Estimated by a model fitted to DFT

{"compound": "monoclinic hafnium(IV) oxide", "space_group": "#14", "system": "substitutional aluminum impurity at the hafnium site paired with a native oxygen interstitial (Al_Hf–O_i)", "method": "estimated HSE", "remark": "shallow levels aren't counted", "transition level above valence band (0/-1) [eV]": 1.48}
{"compound": "4H-carborundum", "system": "substitutional chlorine impurity at the carbon site paired with a substitutional iron impurity at the carbon site (ClC–FeC)", "method": "surrogate HSE", "remark": "shallow levels aren't counted", "transition level above valence band (0/-1) [eV]": 2.74}